Estimates for ideal, clean interfaces

KDyS$_2$ (0001) covered by LaPd$_3$ (100) by ML-estimated r²SCAN+rVV10 (remark: this method failed a lab check: work of separation) => work of separation 0.47 J/m²
SrTiO$_3$ (100) covered by Be (0001) by ML-estimated r²SCAN+rVV10 (remark: this method failed a lab check: work of separation) => work of separation 1.27 J/m²
RuIn$_3$ (101) covered by YN (100) by ML-estimated r²SCAN+rVV10 => work of separation 1.21 J/m²
Sr$_3$P$_4$ (110) covered by NbGa$_3$ (001) by ML-estimated r²SCAN+rVV10 (remark: this method failed a lab check: work of separation) => work of separation 1.28 J/m²